Estimates, from a fitted model

compound | ML-estimated electrical resistivity [μΩ cm]
EuAlIr, 89
Mo$_{4}$Ni$_{2}$O, 82
TlSb$_{2}$, 142
YPtSi, 56
NdGe2Pt2, 60
Lu$_{3}$Y$_{2}$In$_{6}$, 43.3
Sr$_{3}$LiN, 81
Mo$_{0.768}$Ti$_{0.032}$B$_{1.9}$C$_{0.1}$, 28.9
In2Rh, 25.1
YbAgGe$_{0.8}$Sn$_{0.2}$, 89
CaRu$_{2}$As$_{2}$, 41.2
Al$_{2}$Nb$_{3}$C, 93
Ca$_{3}$V$_{13}$TeS$_{4}$, 168
LaAsS, 181
GdSiRh$_{3}$, 113
Mn$_{3}$PtAs, 174
AlTiTm, 86
V$_{7}$C$_{3}$, 53
Rh$_{2}$W$_{3}$, 29.7
Rh$_{3}$Ga, 45.4
Pt3C, 59
Ce$_{3}$CoSb [Pm$\bar{3}$m], 216
Sr$_{0.94}$Fe$_{3.8}$Os$_{0.2}$Sb$_{12.08}$, 198
FMg$_{3}$, 15.6
Y$_{2}$InC, 59
Nb$_{1.2}$V$_{1.8}$Ge, 90
Er$_{2}$Pt$_{2}$Pb, 34.6
La$_{0.7}$Ce$_{0.3}$B$_{5.46}$, 18.0
BaCr$_{2}$As$_{1.8}$P$_{0.2}$, 127
SbOs$_{2}$, 89
PrNi$_{4}$As$_{12}$, 138
Gd$_{0.97}$Zr$_{0.03}$, 155